These calculated values have been blurred a little, so none is exact.

The value we adopt for the approximate r2SCAN meta-GGA work per unit area to separate the interface without relaxation of Ir3Be deposited on HfO2 (remark: a learned potential made the glass) is about 2.23 J m⁻².
For monolayer α-In2Se3 (tetrahedral In down) on Y(0001) (remark: the sheet didn't stay whole), approximate r2SCAN+rVV10 gives the energy per unit area to separate the interface into unrelaxed slabs as about 5.57 J m⁻².
The approximate r2SCAN meta-GGA work per unit area to separate the interface without relaxation for crystalline HfTa on amorphous ZrO2 with 7 O/nm² between them (remark: a learned potential made the glass) is about 3.19 J m⁻².
Approximate r2SCAN meta-GGA puts the work per unit area to separate the interface without relaxation for crystalline Rh3Hf on amorphous Al2O3 with 7 O/nm² between them (remark: a learned potential made the glass) at about 3.01 J m⁻².
If you need the energy per unit area to separate the interface into unrelaxed slabs for the ZrN(100)–monolayer SnS interface, approximate r2SCAN+rVV10 gives about 0.86 J m⁻².
Checked the approximate r2SCAN meta-GGA work per unit area to separate the interface without relaxation for crystalline Mo3Tl on amorphous HfO2 with 7 O/nm² between them (remark: a learned potential made the glass) and got about 2.3 J m⁻².
What does approximate r2SCAN+rVV10 give for the energy per unit area to separate the interface into unrelaxed slabs of the ZrTe2–monolayer MoS2 interface? 0.42 J m⁻².
For NiTa on amorphous Al2O3 (remark: a learned potential made the glass), approximate r2SCAN meta-GGA gives the work per unit area to separate the interface without relaxation as 1.84 J m⁻².
For the Mo(111)–monolayer GeSe interface (remark: the sheet didn't stay whole), the approximate r2SCAN+rVV10 energy per unit area to separate the interface into unrelaxed slabs is 4.19 J m⁻².
The predicted work per unit area to separate the interface without relaxation for crystalline Ti3ZrN4 deposited on Al2O3 (remark: a learned potential made the glass), using approximate r2SCAN meta-GGA, is 1.31 J m⁻².
Entry for the Re(0001)–monolayer MoSe2 interface: approximate r2SCAN+rVV10 energy per unit area to separate the interface into unrelaxed slabs = about 1.82 J m⁻².
We consider crystalline MoNb deposited on ZrO2 (remark: a learned potential made the glass), for which the approximate r2SCAN meta-GGA work per unit area to separate the interface without relaxation is about 3.0 J m⁻².
Result for Nb3Be deposited on Al2O3 (remark: a learned potential made the glass), approximate r2SCAN meta-GGA level, work per unit area to separate the interface without relaxation: 2.67 J m⁻².
According to approximate r2SCAN+rVV10, the energy per unit area to separate the interface into unrelaxed slabs for the In(001)–monolayer HfS2 interface equals about 0.3 J m⁻².
If approximate r2SCAN+rVV10 is used for monolayer ZrS2 on Co(0001), the resulting energy per unit area to separate the interface into unrelaxed slabs is 1.90 J m⁻².
For the energy per unit area to separate the interface into unrelaxed slabs for the In(001)–monolayer α-In2Se3 (tetrahedral In down) interface, the approximate r2SCAN+rVV10 value is about 0.07 J m⁻².
